Learned estimates of DFT results for materials that may not exist (not calculations):

formula & symmetry & method & A^U \\
\hline
Ba$_6$CoAg & Pc & ML-r2SCAN meta-GGA & 0.59 \\
Ba$_{20}$La$_3$Al$_6$In$_4$Pd$_6$ & Cmmm & ML-r2SCAN meta-GGA & 0.189 \\